Q: What does ML-r2SCAN+rVV10 give for tetragonal MgZn2Rh4Se (#123)?
A: The shear modulus is 72 GPa.

Q: What does ML-DFT (r2SCAN) give for SrMgOS (Cmc21) (remark: without LO-TO splitting)?
A: The highest zone-center phonon frequency is 576 cm⁻¹.

Task: estimate the ML-hybrid DFT (HSE06) result for amorphous Si0.52Y0.43Ti0.05O1.78 (remark: a learned potential made the glass).
Answer: predicted gap with tail states 4.93 eV

Q: What does ML-r2SCAN+rVV10 with HSE06 band edges give for the LaGaO3(010)–Cu(001) interface?
A: The electron barrier is 2.84 eV.